Machine-learning estimates, not calculations

estimated r2SCAN+rVV10 predicts that the orthorhombic BaPd(010)/rhombohedral PdCoO2(01-12) interface has an ideal work of separation (W_sep) of 1.5 J m⁻².

estimated r2SCAN+rVV10 gives the tungsten(110) [Im-3m]/rhombohedral antimony telluride (0001) interface (remark: this method failed a lab check: work of separation) an ideal work of separation (W_sep) of 1.8 J m⁻².

estimated r2SCAN+rVV10 predicts that the cubic Sr3SnO(100)/cubic trivanadium silicide (100) interface has an ideal work of separation (W_sep) of 1.9 J m⁻².

estimated r2SCAN+rVV10 gives the cubic ErMg(111)/monoclinic zirconium triselenide (001) interface (remark: this method failed a lab check: work of separation) an ideal work of separation (W_sep) of 2.6 J m⁻².